{"compound": "Hf2CuSi", "space_group": "Amm2", "method": "ML-r²SCAN", "bulk over shear modulus": 1.8}
{"compound": "Hf8ZrZn6Os6Rh", "space_group": "P4/mmm", "method": "ML-r²SCAN", "bulk over shear modulus": 2.2}
{"compound": "Ti2Ni2GaAl", "space_group": "I-42d", "method": "ML-r²SCAN", "bulk over shear modulus": 1.9}
{"compound": "MgAuPd11", "space_group": "C2/m", "method": "ML-r²SCAN", "bulk over shear modulus": 3.3}
{"compound": "ScGeF7", "space_group": "P21", "method": "ML-r²SCAN", "bulk over shear modulus": 1.4}
{"compound": "SrCd2Ge2", "space_group": "I4/mmm", "method": "ML-r²SCAN", "bulk over shear modulus": 3.0}
{"compound": "K3Ba6In3Fe4O21", "space_group": "Pm", "method": "ML-r²SCAN+U", "bulk over shear modulus": 1.9}
{"compound": "MnV4Ni4As4", "space_group": "P-4m2", "method": "ML-r²SCAN", "bulk over shear modulus": 2.0}
{"compound": "Cu2HgZrSe2Te2", "space_group": "P-1", "method": "ML-r²SCAN", "bulk over shear modulus": 2.3}
{"compound": "Sr2AlZn2SnPt2", "space_group": "P2/m", "method": "ML-r²SCAN", "bulk over shear modulus": 2.3}
{"compound": "In3Ga3Ag2P4Se2S2", "space_group": "C2", "method": "ML-r²SCAN+rVV10", "bulk over shear modulus": 2.6}
{"compound": "SmSc2O4", "space_group": "C2/m", "method": "ML-r²SCAN+rVV10", "bulk over shear modulus": 2.0}
{"compound": "BaBi4O6Br2", "space_group": "I4/mmm", "method": "ML-r²SCAN+rVV10", "bulk over shear modulus": 1.8}
{"compound": "FeCoGa", "space_group": "P-3m1", "method": "ML-r²SCAN", "bulk over shear modulus": 2.5}
{"compound": "WCuPt6", "space_group": "P4/mmm", "method": "ML-r²SCAN", "bulk over shear modulus": 2.6}
{"compound": "LaY2Al5Ag5", "space_group": "C2/m", "method": "ML-r²SCAN", "bulk over shear modulus": 1.8}